Task: estimate the ML-r2SCAN shifted to the HSE06 gap result for BiCa$_{2}$O$_{6}$Ru (space group No. 148).
Answer: RI at 589 nm 3.12

Task: estimate the ML-r2SCAN+U shifted to the HSE06 gap result for Ca$_{4}$Cu$_{3}$O$_{12}$Sm (space group No. 204).
Answer: RI at 589 nm 2.91

Q: What does ML-r2SCAN+rVV10 shifted to the HSE06 gap give for H$_{10}$O$_{2}$Se$_{11}$ (space group No. 4)?
A: The RI at 589 nm is 2.57.

Q: What does ML-r2SCAN+rVV10 shifted to the HSE06 gap give for H$_{12}$N$_{18}$ (space group No. 14)?
A: The RI at 589 nm is 1.69.

Task: estimate the ML-r2SCAN+U shifted to the HSE06 gap result for CaO$_{5}$Y$_{2}$ (space group No. 19).
Answer: RI at 589 nm 1.91

Q: What does ML-r2SCAN shifted to the HSE06 gap give for CaIrO$_{4}$ (space group No. 60)?
A: The RI at 589 nm is 3.93.

Q: What does ML-r2SCAN shifted to the HSE06 gap give for Na$_{2}$P$_{2}$PaTe$_{8}$ (space group No. 147)?
A: The RI at 589 nm is 3.31.

Task: estimate the ML-r2SCAN+rVV10 shifted to the HSE06 gap result for Cl$_{5}$IRb$_{2}$Tc (space group No. 107).
Answer: RI at 589 nm 2.12

Task: estimate the ML-r2SCAN+rVV10 shifted to the HSE06 gap result for NdOCl (space group P21/c).
Answer: RI at 589 nm 1.96

Task: estimate the ML-r2SCAN+rVV10 shifted to the HSE06 gap result for Tl2Au2Si2Se6 (space group C2/m).
Answer: RI at 589 nm 3.14

Task: estimate the ML-r2SCAN+rVV10 shifted to the HSE06 gap result for Br$_{8}$Cl$_{4}$Cu$_{6}$Pd$_{3}$ (space group No. 15).
Answer: RI at 589 nm 2.72

Q: What does ML-r2SCAN+rVV10 shifted to the HSE06 gap give for Br$_{6}$FrLiPb (space group No. 149)?
A: The RI at 589 nm is 2.12.

Q: What does ML-r2SCAN+rVV10 shifted to the HSE06 gap give for C$_{8}$H$_{6}$N$_{2}$O$_{4}$ (space group No. 20)?
A: The RI at 589 nm is 1.90.

Task: estimate the ML-r2SCAN shifted to the HSE06 gap with spin–orbit coupling result for BrCaO$_{2}$Sb (space group No. 11).
Answer: RI at 589 nm 2.07

Task: estimate the ML-r2SCAN shifted to the HSE06 gap result for FeH$_{6}$KLi$_{3}$ (space group No. 166).
Answer: RI at 589 nm 1.83

Q: What does ML-r2SCAN shifted to the HSE06 gap give for HNaO$_{4}$SiSr (space group No. 19)?
A: The RI at 589 nm is 1.63.

Q: What does ML-r2SCAN+rVV10 shifted to the HSE06 gap give for BeCsGdTe$_{3}$ (space group No. 63)?
A: The RI at 589 nm is 2.81.

Task: estimate the ML-r2SCAN+U shifted to the HSE06 gap result for BCr$_{2}$O$_{12}$TlY$_{4}$ (space group No. 2).
Answer: RI at 589 nm 2.16

Q: What does ML-r2SCAN+rVV10 shifted to the HSE06 gap give for KPb2Cl5 (space group P21/c)?
A: The RI at 589 nm is 2.09.

Task: estimate the ML-r2SCAN+rVV10 shifted to the HSE06 gap result for C$_{14}$H$_{14}$N$_{2}$O$_{2}$S (space group No. 2).
Answer: RI at 589 nm 1.93

Task: estimate the ML-r2SCAN+U shifted to the HSE06 gap result for MgMn$_{2}$O$_{16}$P$_{4}$Sc$_{2}$ (space group No. 1).
Answer: RI at 589 nm 1.73

Q: What does ML-r2SCAN+rVV10 shifted to the HSE06 gap give for C14H12F2NiO6 (space group P21/c)?
A: The RI at 589 nm is 1.74.

Task: estimate the ML-r2SCAN shifted to the HSE06 gap result for BeMo$_{4}$Se$_{8}$ (space group No. 44).
Answer: RI at 589 nm 4.27

Q: What does ML-r2SCAN shifted to the HSE06 gap give for eitelite C$_{2}$MgNa$_{2}$O$_{6}$?
A: The RI at 589 nm is 1.57.